Surrogate-model predictions for known or invented materials.

BeB$_2$S$_4$ (P4$_2$/m, tetragonal) | ML-DFT (r2SCAN) | m$_h$: 1.00 mₑ